Estimated by a model fitted to DFT

Compound; Functional; Remark; Work of separation [J/m²]
Bi2OS2 (001)/cadmium cyanamide (01-12) interface; surrogate r2SCAN+rVV10; -; 0.42
zirconium carbide (100)/Ir3Ge7 (100) interface; surrogate r2SCAN+rVV10; -; 2.22
ThNi2 (10-10)/titanium nickel tin (110) interface; surrogate r2SCAN+rVV10; this method failed a lab check: work of separation; 3.74
TaNi2 (001)/copper monotelluride (001) interface; surrogate r2SCAN+rVV10; -; 1.8
Im-3m Ta(100) on C2/m Sc2Si2O7(010); surrogate r2SCAN+rVV10; this method failed a lab check: work of separation; 1.64
platinum monogermanide (001)/chromium (100) interface; surrogate r2SCAN+rVV10; -; 3.14
TmTl (100)/CaMg2As2 (0001) interface; surrogate r2SCAN+rVV10; this method failed a lab check: work of separation; 1.45
NiSi3P4 (100)/silica (100) [P41212] interface; surrogate r2SCAN+rVV10; -; 1.59
diniobium carbide (100)/Ti2AlN (0001) interface; surrogate r2SCAN+rVV10; -; 3.64
iridium (100)/germanium (111) interface; surrogate r2SCAN+rVV10; this method failed a lab check: work of separation; 3.67
magnesium metavanadate (001)/cubic gallium nitride (100) interface; surrogate r2SCAN+rVV10; -; 2.28
erbium arsenide (100)/HfPdSn (100) interface; surrogate r2SCAN+rVV10; this method failed a lab check: work of separation; 1.62
RbTbSe2 (10-14)/rubidium iodate (11-20) interface; surrogate r2SCAN+rVV10; -; 0.48
iridium (110)/scandium oxysulfide (0001) interface; surrogate r2SCAN+rVV10; this method failed a lab check: work of separation; 1.5
nickel monosilicide (111)/TiGa3 (101) interface; surrogate r2SCAN+rVV10; -; 3.09
iridium (001)–lanthanum phosphate (010) interface; surrogate r2SCAN+rVV10; this method failed a lab check: a work of adhesion's change between two substrates; 0.86